A fitted model's guesses for real and hypothetical materials (not first-principles results).

* ZnRhF5 in P-1, #2: ML-r2SCAN meta-GGA Tr(κ_L)/3 of the isotopically pure material at room temperature (BTE, r2SCAN functional) 4.1 W/m-K
* In7FeO12 in C2/c: ML-r2SCAN meta-GGA Tr(κ_L)/3 of the isotopically pure material at room temperature (BTE, r2SCAN functional) 10.5 W/m-K
* AuAsS in Pca21, #29, T = 300 K: ML-r2SCAN meta-GGA lattice thermal conductivity without isotope scattering 11.6 W/m-K
* Ba6Li5Mg2Ga8N15 in Pmc21: ML-r2SCAN meta-GGA Tr(κ_L)/3 of the isotopically pure material at room temperature (BTE, r2SCAN functional) 2.79 W/m-K
* Sr4Ca8In6Si6O33 in C2, #5, T = 300 K: ML-r2SCAN meta-GGA lattice thermal conductivity without isotope scattering 1.63 W/m-K
* Zn2GaMoO5 in P3m1, at 300 K: ML-r2SCAN+U lattice thermal conductivity without isotope scattering 23.9 W/m-K
* BaZnSnWO6 in R3m, #160, T = 300 K: ML-r2SCAN meta-GGA lattice thermal conductivity without isotope scattering 1.44 W/m-K
* Al3Ga9PS15 in C2/c, #15, temperature: 300: ML-r2SCAN+rVV10 Tr(κ_L)/3 of the isotopically pure material at room temperature (BTE, r2SCAN functional) 5.3 W/m-K
* BiScSe3 in P21/m: ML-r2SCAN+rVV10 Tr(κ_L)/3 of the isotopically pure material at room temperature (BTE, r2SCAN functional) 2.03 W/m-K
* Ca2AsO4 in Fd-3m, #227: ML-r2SCAN meta-GGA Tr(κ_L)/3 of the isotopically pure material at room temperature (BTE, r2SCAN functional) 4.1 W/m-K
* CaScAlGeO6 in C2, at 300 K: ML-r2SCAN meta-GGA lattice thermal conductivity without isotope scattering 6.2 W/m-K
* Sr3Al3SbSi2O14 in P321, #150, T = 300 K: ML-r2SCAN+U lattice thermal conductivity without isotope scattering 2.82 W/m-K